{"compound": "ScNiSi/β-Ga2O3(010) interface", "method": "ML-r2SCAN with HSE06 band edges", "remark": "this method failed a lab check", "p-type Schottky barrier [eV]": 4.05}
{"compound": "CaSi/Ge(100) interface", "method": "ML-r2SCAN with HSE06 band edges", "remark": "this method failed a lab check", "p-type Schottky barrier [eV]": 0.19}
{"compound": "MoRh3/AlN(0001) interface", "method": "ML-r2SCAN with HSE06 band edges", "remark": "this method failed a lab check", "p-type Schottky barrier [eV]": 2.36}
{"compound": "C49-TiSi2/O-terminated diamond(110) interface", "method": "ML-r2SCAN with HSE06 band edges", "remark": "this method failed a lab check", "p-type Schottky barrier [eV]": 2.23}
{"compound": "Pt3Sn/ZnO(000-1) interface", "method": "ML-r2SCAN with HSE06 band edges", "remark": "this method failed a lab check", "p-type Schottky barrier [eV]": 2.17}
{"compound": "ScNiGa2 on Ge(110)", "method": "ML-r2SCAN with HSE06 band edges", "remark": "this method failed a lab check", "p-type Schottky barrier [eV]": 0.23}
{"compound": "ScNi/Si(111) interface", "method": "ML-r2SCAN with HSE06 band edges", "remark": "this method failed a lab check", "p-type Schottky barrier [eV]": 0.88}
{"compound": "YIn/c-BN(001) interface", "method": "ML-r2SCAN with HSE06 band edges", "remark": "this method failed a lab check", "p-type Schottky barrier [eV]": 2.54}